Machine-learning estimates, not calculations

When La on the Hf site next to I on the O site in ferroelectric orthorhombic hafnium dioxide is calculated with ML-predicted HSE06 hybrid DFT (remark: shallow levels aren't counted), the (0/2+) thermodynamic transition level below the conduction band edge is 4.85 eV.

We ran surrogate HSE06 hybrid DFT on Mg on the Al site next to Cl on the O site in θ-aluminium oxide and found that its pairing energy (energy cost of separating the pair) for neutral pair from neutral constituents is 6.88 eV.